Values estimated by a neural network for known or invented materials.

When Sc6N5F (C2/m) is calculated with ML-r²SCAN, the energy of formation is -2.3 eV/atom.

We ran ML-r²SCAN+U on K6Co6PbSi17O48 (P222) and found that its energy of formation is -2.5 eV/atom.

When Tl2LaSc5Te10 (C2/m) is calculated with ML-HSE, the energy of formation is -1.3 eV/atom.

When Mn3Sb (Cmcm) is calculated with ML-r²SCAN, the energy of formation is -0.1 eV/atom.

We ran ML-r²SCAN on Th2Fe9Mo2Pt8 (P4mm) and found that its energy of formation is -0.4 eV/atom.

We ran ML-r²SCAN on Y6Ni2Ge (Immm) and found that its energy of formation is -0.4 eV/atom.

When Zr6Ti4Cr3Co5As10W2 (P2_1/m) is calculated with ML-optB88-vdW, the energy of formation is -0.8 eV/atom.

When MgZn3Te4 (P-43m) is calculated with ML-r²SCAN+rVV10, the energy of formation is -0.6 eV/atom.